Throughout this document, values are a machine-learned model's estimates of what the named functional would produce, not calculations or measurements. Some random noise has been added.

The table lists the ML-estimated r2SCAN relaxed film-substrate work of separation for an interface holding O at 0.62 monolayer coverage between Sb(0001) and KMgF3(110) (cubic perovskite structure) (remark: not checked against measurements) as about 0.3 J/m².
As for the Bi(0001)/Ti-ended Ti2AlN(0001) (211 MAX structure) interface with S at a dose of 9.0e14 cm^-2 (remark: not checked against measurements), the relaxed separation work with ML-estimated r2SCAN comes out at 0.25 J/m².
ML-estimated r2SCAN predicts the relaxed work of adhesion for the Au(111)/TiO2-ended cubic perovskite-type SrTiO3(001) stack with an amount of Al equivalent to 0.50 ML between the layers (remark: not checked against measurements) to be 1.4 J/m2.
For reference, the ML-estimated r2SCAN+rVV10 impurity-modified work of separation for the Ce(111)/α-MoB-type MoB(110) junction incorporating B at 0.38 monolayer coverage (remark: this method has passed no lab check, and failed one on pairs that react) is 4.1 J/m2.
Turning to an interface holding an amount of Cl equivalent to 0.62 ML between Ru(0001) and Zr-ended ZrB2(0001) (aluminium diboride structure) (remark: not checked against measurements), the ML-estimated r2SCAN relaxed work of adhesion amounts to 0.0 J/m².
The separation energy per unit area (after relaxation, impurity kept on the side that minimizes the energy) that ML-estimated r2SCAN+rVV10 assigns to a film of Ni(001) on Al2O3(11-20) (corundum structure) with O at a coverage of 0.58 ML at the interface (remark: this method failed a lab check: a work of adhesion's change between two substrates) is about 1.9 J/m².
If ML-estimated r2SCAN+rVV10 is used for an interface holding 0.83 ML of Zr between Sn(100) and baddeleyite-type HfO2(001) (remark: this method failed a lab check: a work of adhesion's change between two substrates), the resulting relaxed work of separation (cost per unit area of detaching the film, with the impurity on the more favourable face) is 2.2 J/m2.
The short answer is that the ML-estimated r2SCAN relaxed work of separation (cost per unit area of detaching the film, with the impurity on the more favourable face) for a film of Cu(111) on Ti-ended aluminium diboride-type TiB2(0001) with 5.6 H atoms per square nanometre at the interface (remark: not checked against measurements) is 2.86 J/m².
Estimated separation energy per unit area (after relaxation, impurity kept on the side that minimizes the energy) for the Rh(001)/spinel-type ZnGa2O4(001) boundary decorated with Cl impurities at 8.7e14 cm⁻² (remark: this method failed a lab check: a work of adhesion's change between two substrates) (ML-estimated r2SCAN+rVV10): 0.70 J/m².
Density functional theory with ML-estimated r2SCAN+rVV10 puts the relaxed interfacial work of separation for the Ag(111)/ζ-Fe2N-type W2C(101) interface with Si at 0.92 monolayer coverage (remark: this method has passed no lab check, and failed one on pairs that react) at 1.7 J/m2.
